Q: What does ML-r²SCAN with HSE06 band edges give for the point defect H_i in Zn2BeO3 [No. 44] (growth conditions giving the lowest defect formation energy) (remark: further charges may be stable)?
A: The midgap formation energy is 0.79 eV.

Q: What does ML-r²SCAN with HSE06 band edges give for the point defect H_i in Cu2SiS3 [No. 9] (growth conditions giving the lowest defect formation energy) (remark: further charges may be stable)?
A: The midgap formation energy is 1.61 eV.